Estimates, from a fitted model

For each compound: ML-estimated formation enthalpy [eV/atom]; ML-estimated volume per atom [Å³]
Na8UO8 is -2.16 13.70
ThIr2I4Br6 is -0.82 33.4
Na4Zn3U7O26 is -2.87 13.33
NpAg4Te5 is -0.43 27.4
ThZr2S6 is -1.91 23.1
U4O3 is -2.15 16.77
UIr4 is -0.50 16.49
U5Sb3 is -0.52 26.8